{"formula": "Sc3ZrH4Se2", "sg": "P3m1", "xc": "ML-PBEsol", "compression modulus [GPa]": 109}